Estimates for ideal, clean interfaces

[surrogate r²SCAN+rVV10] Ta5N6(0001)/AlN(10-10) (remark: this method failed a lab check: work of separation): W_sep = 2.5 J m⁻²
[surrogate r²SCAN+rVV10] Zr3Al3C5(0001)/HoAs(100): W_sep = 1.61 J m⁻²
[surrogate r²SCAN+rVV10] Co(0001) bonded to rock salt-structured NbC(110) (remark: this method has passed no lab check, and failed one on pairs that react): W_sep = 4.26 J m⁻²
[surrogate r²SCAN+rVV10] Fm-3m Cu(100) on Pm-3m HfRu(110): W_sep = 3.67 J m⁻²
[surrogate r²SCAN+rVV10] Ni3Si(111)/ZnSnAs2(110) (remark: this method failed a lab check: work of separation): W_sep = 2 J m⁻²
[surrogate r²SCAN+rVV10] Fe(110) bonded to CrB-structured TaB(101) (remark: this method has passed no lab check, and failed one on pairs that react): W_sep = 4.23 J m⁻²
[surrogate r²SCAN+rVV10] FeSi(110)/BeF2(10-11): W_sep = 0.59 J m⁻²
[surrogate r²SCAN+rVV10] ZrPtGe(001)/LaSF(001) (remark: this method failed a lab check: work of separation): W_sep = 1.31 J m⁻²
[surrogate r²SCAN+rVV10] WS2(0001)/Cu3VSe4(110): W_sep = 0.44 J m⁻²
[surrogate r²SCAN+rVV10] Pd7Se4(110)/SrMoO4(101) (remark: this method failed a lab check: work of separation): W_sep = 0.71 J m⁻²
[surrogate r²SCAN+rVV10] R-3m Bi(01-15) on R-3c Al2O3(01-12) (remark: this method failed a lab check: work of separation): W_sep = 0.37 J m⁻²
[surrogate r²SCAN+rVV10] Pca21 HfO2(100) on Pnma Sr3SiO(010): W_sep = 1.75 J m⁻²
[surrogate r²SCAN+rVV10] CoGa(111)/CdCl2(0001) (remark: this method failed a lab check: work of separation): W_sep = 0.88 J m⁻²
[surrogate r²SCAN+rVV10] Al6Ge5(10-11)/hexagonal GaN(11-20): W_sep = 2.44 J m⁻²
[surrogate r²SCAN+rVV10] TaN(10-11) (P-62m)/TlF3(010) (remark: this method failed a lab check: work of separation): W_sep = 4.64 J m⁻²
[surrogate r²SCAN+rVV10] Fm-3m Ag(100) on Fm-3m LaH2(110): W_sep = 1.35 J m⁻²
[surrogate r²SCAN+rVV10] ZrB2(10-11)/Mg3Sb2(01-11) (remark: this method failed a lab check: work of separation): W_sep = 1.3 J m⁻²
[surrogate r²SCAN+rVV10] P-3m1 ZrTe2(0001) on Cmcm Y3Ge4(001): W_sep = 0.93 J m⁻²
[surrogate r²SCAN+rVV10] TaB(010)/cubic ZnS(110) (remark: this method failed a lab check: work of separation): W_sep = 2.55 J m⁻²
[surrogate r²SCAN+rVV10] hexagonal Co(0001)/BaCu2Se2(100) (remark: this method failed a lab check: work of separation): W_sep = 2.13 J m⁻²
[surrogate r²SCAN+rVV10] BaMg2Sb2(0001)/BaGeO3(001): W_sep = 0.78 J m⁻²
[surrogate r²SCAN+rVV10] P213 CoSi(110) on P63/mmc Sm(0001): W_sep = 3.23 J m⁻²
[surrogate r²SCAN+rVV10] Cr3C2(001)/PbS(100) (remark: this method failed a lab check: work of separation): W_sep = 2.36 J m⁻²
[surrogate r²SCAN+rVV10] Cmcm TiSi2(001) on I4/mmm SrGa4(103): W_sep = 1.66 J m⁻²
[surrogate r²SCAN+rVV10] P63/mmc Ti3Al(0001) on R-3m Al4C3(0001) (remark: this method failed a lab check: work of separation): W_sep = 2.14 J m⁻²
[surrogate r²SCAN+rVV10] ThP(100)/WB(001): W_sep = 2.3 J m⁻²
[surrogate r²SCAN+rVV10] Mn2Au(110)/Ta(110): W_sep = 3.87 J m⁻²
[surrogate r²SCAN+rVV10] ZrSiS(001)/NaI(100) (remark: this method failed a lab check: work of separation): W_sep = 0.22 J m⁻²
[surrogate r²SCAN+rVV10] Nb5Se4(100)/AlF3(11-20) (remark: this method failed a lab check: work of separation): W_sep = 0.7 J m⁻²
[surrogate r²SCAN+rVV10] La(111) bonded to zircon-structured ZrSiO4(101) (remark: this method failed a lab check: a work of adhesion's change between two substrates): W_sep = 1.85 J m⁻²
[surrogate r²SCAN+rVV10] K3P(0001)/SiO2(101) (P41212): W_sep = 2 J m⁻²
[surrogate r²SCAN+rVV10] Zr(0001) bonded to Mo-terminated CuAl2-structured Mo2B(001) (remark: this method has passed no lab check, and failed one on pairs that react): W_sep = 4.61 J m⁻²